# Surrogate-model predictions for known or invented materials (not simulated directly)

With ML-r2SCAN, quasi-harmonic to first order, we obtain for SmGa₃(BO₃)₄ (R32) an average linear CTE at 300 K (r2SCAN) of 4.8 ×10⁻⁶ K⁻¹. Calculations on ordered Hf₀.₇₅Ti₀.₂₅O₂ (P1̄) with ML-HSE06, on the structure from r2SCAN yield a high-frequency dielectric constant (HSE06) of 4.72. Calculations on the Na₃MoBr₇ (010) surface (Cm) with ML-r2SCAN+U yield a surface energy of 0.15 J m⁻². With ML-r2SCAN meta-GGA, we obtain for Ti9SnO20 (C2/c) (at 300 K) a phonon thermal conductivity of the isotopically pure crystal of 3.3 W/m-K.